Pm-3m CoAl(110) on Pm-3m HfRu(110) by ML-r²SCAN+rVV10 (remark: this method failed a lab check) -> work of separation (WoS) 4.72 J m-2
NbGe₂ (0001) (P6₂22) covered by PbTi₃O₇ (001) (P2₁/m) by ML-r²SCAN+rVV10 (remark: this method failed a lab check) -> work of separation (WoS) 1.43 J m-2
F-43m BN(100) on I-42d CuBSe2(110) by ML-r²SCAN+rVV10 (remark: this method failed a lab check) -> work of separation (WoS) 1.05 J m-2
InGaP₂ (100) (P4̄m2) [zincblende (110)] covered by ZnO (112̄0) (P6₃mc) by ML-r²SCAN+rVV10 (remark: this method failed a lab check) -> work of separation (WoS) 1.04 J m-2
Fm-3m Ir(100) on R-3m Ge4As2Te7(0001) by ML-r²SCAN+rVV10 (remark: this method failed a lab check) -> work of separation (WoS) 2.51 J m-2
HfS₂ (0001) (P3̄m1) covered by Ga₂Se₃ (010) (Cc) by ML-r²SCAN+rVV10 (remark: this method failed a lab check) -> work of separation (WoS) 0.23 J m-2
Cmcm BaPd(010) on P-4m2 Si3Ge(112) [diamond structure (110)] by ML-r²SCAN+rVV10 (remark: this method failed a lab check) -> work of separation (WoS) 1.58 J m-2
P4/nmm ZrSiS(001) on Cmc21 Sr2Nb2O7(010) by ML-r²SCAN+rVV10 (remark: this method failed a lab check) -> work of separation (WoS) 0.40 J m-2
I-4 Ni3P(110) on Fm-3m ZrB12(100) by ML-r²SCAN+rVV10 (remark: this method failed a lab check) -> work of separation (WoS) 3.12 J m-2
InGaN₂ (110) (Pmc2₁) [wurtzite (10-10)] covered by TaC (100) (Fm3̄m) by ML-r²SCAN+rVV10 (remark: this method failed a lab check) -> work of separation (WoS) 1.86 J m-2
VRh₃ (111) (Pm3̄m) covered by Ti₃Ge (100) (I4̄) by ML-r²SCAN+rVV10 (remark: this method failed a lab check) -> work of separation (WoS) 4.53 J m-2
BN (100) (F4̄3m) covered by LaS (100) (Fm3̄m) by ML-r²SCAN+rVV10 (remark: this method failed a lab check) -> work of separation (WoS) 2.21 J m-2
Sr₃V₂O₈ (0001) (R3̄m) covered by MgCl₂ (0001) (P3̄m1) by ML-r²SCAN+rVV10 (remark: this method failed a lab check) -> work of separation (WoS) 0.24 J m-2
V₂MoO₈ (010) (Cmm2) covered by AuZn (110) (Pm3̄m) by ML-r²SCAN+rVV10 (remark: this method failed a lab check) -> work of separation (WoS) 1.47 J m-2
Sr₂NI (0001) (R3̄m) covered by Mo₅Si₃ (110) (I4/mcm) by ML-r²SCAN+rVV10 (remark: this method failed a lab check) -> work of separation (WoS) 0.62 J m-2
AgCoO₂ (0001) (P6₃/mmc) covered by In (101) (I4/mmm) by ML-r²SCAN+rVV10 (remark: this method failed a lab check) -> work of separation (WoS) 2.40 J m-2
P63/mmc CuS(0001) on P41212 Ti5Si4(001) by ML-r²SCAN+rVV10 (remark: this method failed a lab check) -> work of separation (WoS) 3.40 J m-2
CdP₂ (100) (Pna2₁) covered by BaCO₃ (101) (Pnma) by ML-r²SCAN+rVV10 (remark: this method failed a lab check) -> work of separation (WoS) 0.51 J m-2
BeTe (110) (F4̄3m) covered by NaInS₂ (101̄4) (R3̄m) by ML-r²SCAN+rVV10 (remark: this method failed a lab check) -> work of separation (WoS) 0.40 J m-2
I-42d ZnGeAs2(110) on Fm-3m LiF(100) by ML-r²SCAN+rVV10 (remark: this method failed a lab check) -> work of separation (WoS) 0.19 J m-2
NaYS₂ (101̄4) (R3̄m) covered by Rb₂S₃ (010) (Cmc2₁) by ML-r²SCAN+rVV10 (remark: this method failed a lab check) -> work of separation (WoS) 0.50 J m-2
Cu₂ZnGeSe₄ (001) (I4̄2m) covered by Bi₂Te₂S (0001) (R3̄m) by ML-r²SCAN+rVV10 (remark: this method failed a lab check) -> work of separation (WoS) 0.40 J m-2
TiGe₂ (010) (Fddd) covered by PrH₂ (111) (Fm3̄m) by ML-r²SCAN+rVV10 (remark: this method failed a lab check) -> work of separation (WoS) 1.69 J m-2
InNbO₄ (010) (P2/c) covered by SrAg₅ (112̄1) (P6/mmm) by ML-r²SCAN+rVV10 (remark: this method failed a lab check) -> work of separation (WoS) 1.30 J m-2